Surrogate-model predictions

Within surrogate r2SCAN, Pd on interstitial sites, q = +2 in SiO2 (P3221) (α-quartz) is found to have a migration enthalpy of 0.51 eV.